Estimates from a network trained on simulations for real and hypothetical materials:

When amorphous Si28Ta72 is calculated with ML-r2SCAN meta-GGA (remark: a learned potential made the glass), the density is 13.66 g/cm³.